At the ML-r²SCAN level, the (301) surface of Cd4MnBi5 [I-4] shows a surface energy of 0.34 J/m2.

At the ML-r2SCAN, from the Fermi surface level, Sr2TiIrO6 [Fm-3m] shows an average plasma frequency of 2.51 eV.

At the ML-r2SCAN+rVV10 with HSE06 band edges level, MgCN2(01-12) (R-3m) covered by HfB2(10-11) (P6/mmm) (remark: this method failed a lab check) shows an n-type SBH of 2.21 eV.

According to ML-r²SCAN, K2NaVO4 [C2/m] has a κL (avg., isotopically pure, 300 K, r2SCAN-BTE) of 1.07 W/(m K).